monoclinic CaY<sub>3</sub>Zn<sub>8</sub>Si<sub>4</sub>Pt<sub>4</sub> (C2) | ML-r²SCAN | elastic shear modulus: 52 GPa
tetragonal La<sub>5</sub>Si<sub>2</sub>B<sub>8</sub> (P4/mbm) | ML-r²SCAN | elastic shear modulus: 69 GPa